Machine-learning estimates for materials that may not exist (not first-principles results).

ML-r2SCAN+rVV10 predicts that Ca2Ni (C2/m) has a visible transmittance T_vis at a film thickness of 10 nm of 40.1 %.
ML-DFT (r2SCAN) gives Hf2CuSi (P21/m) a visible transmittance T_vis at a film thickness of 10 nm of 36.2 %.
ML-DFT (r2SCAN) gives YCu8Li3 (P1) a visible transmittance T_vis at a film thickness of 10 nm of 35.8 %.
ML-DFT (r2SCAN) gives Mg3Rh2IrIn3 (P-62m) a visible transmittance T_vis at a film thickness of 10 nm of 32.5 %.
ML-DFT (r2SCAN) gives YZr8 (P-31m) a visible transmittance T_vis at a film thickness of 10 nm of 20.0 %.
ML-DFT (r2SCAN) predicts that Pr16Al7Cu24Ge32Se (P2/m) has a visible transmittance T_vis at a film thickness of 10 nm of 21.7 %.
ML-DFT (r2SCAN) predicts that BaYAg2Sn4 (Cm) has a visible transmittance T_vis at a film thickness of 10 nm of 22.5 %.
ML-DFT (r2SCAN) predicts that BaAl3Ni (Cmmm) has a visible transmittance T_vis at a film thickness of 10 nm of 24.2 %.
ML-DFT (r2SCAN) gives Zr2PdCu3Zn2 (P3m1) a visible transmittance T_vis at a film thickness of 10 nm of 25.1 %.
ML-DFT (r2SCAN) predicts that ZrYSi (Pnna) has a visible transmittance T_vis at a film thickness of 10 nm of 27.4 %.
ML-DFT (r2SCAN) predicts that Tb2NiAuGa2 (Ibam) has a visible transmittance T_vis at a film thickness of 10 nm of 32.3 %.
ML-DFT (r2SCAN) predicts that FeTiCu2Ge4 (P2/c) has a visible transmittance T_vis at a film thickness of 10 nm of 17.9 %.